Learned estimates of DFT results for real and hypothetical materials.

With ML-r²SCAN, we obtain for LaSc5Al4 intermetallic (space group P4/mmm, No. 123) a plasma frequency ωp of 2.81 eV. Calculations on Ca4Cu7Sn2Ge8Rh (space group Immm, No. 71) with ML-r²SCAN yield a plasma frequency ωp of 4.21 eV. With ML-r²SCAN, we obtain for ZrNb2Si (space group Cmcm) a plasma frequency ωp of 3.58 eV. With ML-r²SCAN, we obtain for SrMgAl3 intermetallic (space group I-4m2, No. 119) a plasma frequency ωp of 4.16 eV.